{"formula": "La5PSe2S2", "sg": "P-4m2, no. 115", "xc": "ML-DFT-r2SCAN", "bulk modulus K [GPa]": 78}